Surrogate-model predictions

When the 6H SiC(0001)A/CaCrO4(110) interface is calculated with ML-estimated r²SCAN+rVV10, the work of separation per unit area is 2.53 J/m2.
When P63mc Ru7B3(10-10) on Aea2 Si2CN4(100) is calculated with ML-estimated r²SCAN+rVV10 (remark: this method failed a lab check: work of separation), the work of separation per unit area is 2.03 J/m2.
We ran ML-estimated r²SCAN+rVV10 on the ZrGe(110)/NbAs(103) interface and found that its work of separation per unit area is 2.17 J/m2.
We ran ML-estimated r²SCAN+rVV10 on the LaCd(110)/AgLaOS(001) interface (remark: this method failed a lab check: work of separation) and found that its work of separation per unit area is 2.25 J/m2.
When the Ti2O(0001)/HoHg(111) interface is calculated with ML-estimated r²SCAN+rVV10, the work of separation per unit area is 3.13 J/m2.
We ran ML-estimated r²SCAN+rVV10 on the Pb(100)/LiC(101) interface (remark: this method failed a lab check: work of separation) and found that its work of separation per unit area is 0.36 J/m2.
We ran ML-estimated r²SCAN+rVV10 on the triclinic HfZrO4(001) [baddeleyite (001)]/SnO(001) interface and found that its work of separation per unit area is 0.78 J/m2.
When the ScPd3(110)/Ag2F(10-10) interface is calculated with ML-estimated r²SCAN+rVV10, the work of separation per unit area is 2.94 J/m2.
We ran ML-estimated r²SCAN+rVV10 on the HoHg(110)/Ir2Si(010) interface and found that its work of separation per unit area is 3.43 J/m2.
We ran ML-estimated r²SCAN+rVV10 on the BaH2(100)/BiCuS2(001) interface and found that its work of separation per unit area is 0.94 J/m2.
We ran ML-estimated r²SCAN+rVV10 on the La(001)–TaN-terminated ε-Fe2N-structured Ta2N(11−21) interface (remark: this method has passed no lab check, and failed one on pairs that react) and found that its interface separation energy is 2.52 J/m2.
We ran ML-estimated r²SCAN+rVV10 on P-3m1 TiTe2(0001) on Cmcm NbB(001) and found that its work of separation per unit area is 1.4 J/m2.